A fitted model's guesses for possibly hypothetical materials (not first-principles results).

Task: estimate the ML-r2SCAN result for a CuAl₃(110) slab (space group No. 139).
Answer: surface energy 1.00 J/m^2